Predictions of a model fitted to DFT for possibly hypothetical materials (not calculations).

[ML-r2SCAN+rVV10 with HSE06 band edges] magnesium fluoride (101) (rutile structure) with a gold (001) overlayer: electron barrier = 3.8 eV
[ML-HSE06 + spin-orbit coupling] junction between In0.1875Ga0.8125As0.75Sb0.25 and In0.625Ga0.375P, coherently strained to (001)-oriented GaP0.875Sb0.125 (remark: this method failed a lab check): hole barrier from the first layer into the second = 0.9 eV
[ML-r2SCAN+rVV10] 1L MoSi2N4 in contact with silver (111): unrelaxed work of separation = 0.4 J/m²
[ML-DFT-r2SCAN] monoclinic RbCaIn2Ag2AsS8 (space group #8): hole mass = 1.1 m_e
[ML-DFT-r2SCAN] tetragonal intermetallic Cu2AuAl (201) surface (space group #127): work function = 4.7 eV
[ML-DFT-HSE06] rhombohedral bismuth magnesium indium oxide (BiMg2InO6) (space group #146): electronic permittivity = 4.2
[ML-DFT-r2SCAN] amorphous Y54Sb39Mg7 oxynitride with 15% N (remark: a learned potential made the glass): formation energy = -2.5 eV/atom
[ML-DFT-r2SCAN] tetragonal cerium copper germanide (CeCu2Ge2) (space group #139), (101) surface: work function = 2.8 eV
[ML-DFT-r2SCAN] Sr2TmAmHf3O10 (space group P1): shear modulus = 83 GPa
[ML-DFT-r2SCAN] orthorhombic yttrium tungsten rhenium silicide (Y5W3Re4Si6) (space group #38), (120) surface: surface energy = 2.1 J/m2
[ML-DFT-r2SCAN] trigonal Cs3Lu(AlO3)2 (space group #164): mean electron effective mass = 0.5 m_e
[ML-DFT-r2SCAN] triclinic SrBiO(NbO4) (space group #2): hole mass = 2.5 m_e